formula; symmetry; case; functional; remark; result
FeAuCu₂; Pmm2; -; ML-DFT-r2SCAN; -; ΔE_f 0.06 eV atom⁻¹
Y₃MnB₇; Cmcm; (041) slab; ML-RPBE; -; N adsorption energy (RPBE) -1.71 eV
YNiBi; Pnma; -; ML-DFT-HSE06; -; estimated band gap E_g 0.00 eV
MoTlAsS; R3m; -; ML-r²SCAN+rVV10; -; K_0 61 GPa
Ba₂ZrSe₂S₂; Pbam; (010) slab; ML-RPBE; -; N adsorption energy (RPBE) 1.82 eV
Sr₆Fe₆SnSe₁₃; P2; 300 K; ML-r²SCAN+rVV10; -; κ_L (isotopically pure) 0.64 W/(m·K)
a-GeSiAsSe (atomic ratio Ge:Si:As:Se = 5:6:11:78); -; -; ML-r²SCAN+D3; a learned potential made the glass; estimated E_g (without band tails) 1.74 eV
In₀.₃₇₅Al₀.₆₂₅P/Ge interface, strained to Si₀.₇₅Ge₀.₂₅ (001); -; -; ML-HSE06+SOC; this method failed a lab check; VBO (In₀.₃₇₅Al₀.₆₂₅P relative to Ge) -1.41 eV
BaZrSb₂O₆; P3̄m1; (101̄2) slab; ML-DFT-r2SCAN; -; ionization potential (IP) 5.42 eV
In₂MgO₄; I4̄2m; -; ML-DFT-HSE06; -; estimated band gap E_g 2.90 eV
NbIrP; Pnma; -; ML-DFT-PBEsol; -; resistivity ρ at 300 K 115 micro-ohm cm
GdSi on GaN(10-10); -; -; ML-r²SCAN with HSE06 band edges; "this method failed a lab check; 4f levels left out"; φ_Bn 0.91 eV
Cs3RbPt2I8Cl4; P-1; -; ML-r²SCAN+D4; without LO-TO splitting; maximum zone-center phonon frequency (no LO-TO splitting) 277 cm^-1
Ibam SiSe2(100) on P4/nmm Ba2OTe(001); -; -; ML-r²SCAN+rVV10 with HSE06 band edges; -; VBO (SiSe₂ relative to Ba₂OTe) -1.69 eV
a-MoS (atomic ratio Mo:S = 24:76); -; -; ML-r²SCAN+rVV10; a learned potential made the glass; formation energy -0.40 eV atom⁻¹
InRhTe₂; Immm; -; ML-r²SCAN+rVV10; -; unscreened plasma frequency 1.90 eV
CdS0.5Se0.5/In0.9375Al0.0625As on ZnTe(001); -; -; ML-HSE06+SOC; this method failed a lab check; CBO (In₀.₉₃₇₅Al₀.₀₆₂₅As relative to CdS₀.₅Se₀.₅) -0.22 eV
Ti₂Al₆Si; P6̄m2; -; ML-r²SCAN, quasi-harmonic to first order; -; mean linear thermal expansion coefficient at 300 K from r2SCAN 12.6 10⁻⁶/K
P-3m1 SnS2(0001) on P2/c InNbO4(010); -; -; ML-r²SCAN+rVV10 with HSE06 band edges; -; VBO (SnS₂ relative to InNbO₄) 0.25 eV
P4/mmm TiAl(110) on Fm-3m SrF2(110), fit 4; -; -; ML-r²SCAN+rVV10 with HSE06 band edges; this method failed a lab check; φ_Bn 1.99 eV
HfGeO₄(112) covered by NdPO₄(001); -; -; ML-r²SCAN+rVV10 with HSE06 band edges; 4f levels left out; VBO (NdPO₄ relative to HfGeO₄) -0.37 eV
Cs6CoTe4; P63mc; (11-20) surface, from the bulk band edges; ML-r²SCAN+rVV10; -; ionization potential (IP) 2.55 eV
ZnZrO3; R3c; at 300 K; ML-DFT-r2SCAN; -; κ_L (isotopically pure) 4.5 W/(m·K)
Ta(110)/Li₃PO₄(010); -; -; ML-r²SCAN+rVV10 with HSE06 band edges; -; φ_Bn 3.30 eV